Values estimated by a neural network for known or invented materials (not simulated directly)

[ML-HSE] CaMg5N4 (space group P63/mmc), (0001) surface, from the bulk band edges: ionization potential = 3.35 eV
[ML-r²SCAN] amorphous Si60Ti27Nb13 oxide (remark: a learned potential made the glass): ε(0) = 7.5
[ML-r²SCAN] MgSeO3·3H2O (space group P213), at 300 K: isotopically pure κph = 1.81 W/m-K
[ML-r2SCAN+rVV10 with HSE06 band edges] TiN(001) on WO3(010) (monoclinic tungsten trioxide structure): n-type Schottky barrier = -0.10 eV
[ML-r²SCAN] Y3Zr deposited on HfO2 (remark: a learned potential made the glass; this method failed a lab check): effective work function of the metal on the dielectric = 3.31 eV
[ML-r2SCAN+rVV10] Ni2Te3S (space group P63mc): estimated energy band gap = 0.00 eV
[ML-r²SCAN] 6H-SiC(0001)/YCo3 interface: areal energy density of the interface = 1.65 J m⁻²
[ML-HSE06 + SOC] Al0.5In0.5As/CdS heterojunction, strained to InP (001) (remark: this method failed a lab check): CBM of CdS relative to In0.5Al0.5As = -0.52 eV